Machine-learning estimates, not calculations

ML-estimated r2SCAN+rVV10 run on FeNi (001) [P4/mmm]/HfSiO4 (101) [I41/amd] interface (remark: this method failed a lab check: work of separation) finished: work of separation (WoS) = 1.6 J/m^2
ML-estimated r2SCAN+rVV10 run on W (100) [Im-3m]/Hf (0001) [P63/mmc] interface finished: work of separation (WoS) = 5.5 J/m^2
ML-estimated r2SCAN+rVV10 run on Rh (111) in contact with Pd2Si (11−21) (remark: this method has passed no lab check, and failed one on pairs that react) finished: interfacial cleavage energy = 4.1 J/m^2
ML-estimated r2SCAN+rVV10 run on Hf (0001) in contact with Al-terminated Ti3AlC2 (0001) (remark: this method has passed no lab check, and failed one on pairs that react) finished: interfacial cleavage energy = 3.6 J/m^2
ML-estimated r2SCAN+rVV10 run on Pm-3m Ti3AlC(100) on P6/mmm VB2(10-12) finished: work of separation (WoS) = 4.8 J/m^2
ML-estimated r2SCAN+rVV10 run on Gd3NbO7 (100) [Cmcm]/YF3 (010) [Pnma] interface finished: work of separation (WoS) = 1.4 J/m^2
ML-estimated r2SCAN+rVV10 run on MnSb (10-10) [P63/mmc]/NaErS2 (10-14) [R-3m] interface (remark: this method failed a lab check: work of separation) finished: work of separation (WoS) = 0.5 J/m^2
ML-estimated r2SCAN+rVV10 run on Cmcm LaRh(010) on I4/mmm SnF4(001) (remark: this method failed a lab check: work of separation) finished: work of separation (WoS) = 4 J/m^2
ML-estimated r2SCAN+rVV10 run on SrCuAs (10-10) [P63/mmc]/LiF (100) [Fm-3m] interface finished: work of separation (WoS) = 0.3 J/m^2
ML-estimated r2SCAN+rVV10 run on R-3m Bi2Te2Se(0001) on Fdd2 Ag2O3(110) finished: work of separation (WoS) = 1.1 J/m^2
ML-estimated r2SCAN+rVV10 run on R-3m SrUO4(01-12) on I4/mmm Bi2O2Se(101) finished: work of separation (WoS) = 0.5 J/m^2
ML-estimated r2SCAN+rVV10 run on PrOBr (001) [P4/nmm]/InSb (100) [F-43m] interface finished: work of separation (WoS) = 0.2 J/m^2
ML-estimated r2SCAN+rVV10 run on PdCu3 (100) [Pm-3m]/AgCl (100) [Fm-3m] interface (remark: this method failed a lab check: work of separation) finished: work of separation (WoS) = 1.4 J/m^2
ML-estimated r2SCAN+rVV10 run on Mo3Al2C (110) [P4132]/BiPO4 (10-10) [P3121] interface (remark: this method failed a lab check: work of separation) finished: work of separation (WoS) = 1.9 J/m^2
ML-estimated r2SCAN+rVV10 run on R-3m Bi(0001) on Pm-3m AuZn(100) finished: work of separation (WoS) = 1 J/m^2
ML-estimated r2SCAN+rVV10 run on K2SO4 (001) [Pnma]/ZnS (110) [F-43m] interface finished: work of separation (WoS) = 0.3 J/m^2
ML-estimated r2SCAN+rVV10 run on PtGe (101) [Pnma]/BP (110) [F-43m] interface (remark: this method failed a lab check: work of separation) finished: work of separation (WoS) = 2.1 J/m^2
ML-estimated r2SCAN+rVV10 run on V (110) [Im-3m]/RbAlF4 (100) [P4/mbm] interface (remark: this method failed a lab check: work of separation) finished: work of separation (WoS) = 0.6 J/m^2
ML-estimated r2SCAN+rVV10 run on Pt2B (0001) [P63/mmc]/VB2 (10-11) [P6/mmm] interface finished: work of separation (WoS) = 3.6 J/m^2
ML-estimated r2SCAN+rVV10 run on LuRh2 (100) [Fd-3m]/CaMnO3 (010) [Pnma] interface (remark: this method failed a lab check: work of separation) finished: work of separation (WoS) = 3.9 J/m^2
ML-estimated r2SCAN+rVV10 run on RhSi (100) [P213]/TaON (11-1) [P21/c] interface (remark: this method failed a lab check: work of separation) finished: work of separation (WoS) = 1.6 J/m^2
ML-estimated r2SCAN+rVV10 run on LaCuO3 (01-12) [R-3c]/CaPtO3 (110) [Cmcm] interface (remark: this method failed a lab check: work of separation) finished: work of separation (WoS) = 2 J/m^2
ML-estimated r2SCAN+rVV10 run on TbAs (100) [Fm-3m]/TmMg (100) [Pm-3m] interface finished: work of separation (WoS) = 2.2 J/m^2
ML-estimated r2SCAN+rVV10 run on MgSe2 (100) [Pa-3]/RbCaF3 (100) [Pm-3m] interface finished: work of separation (WoS) = 0.6 J/m^2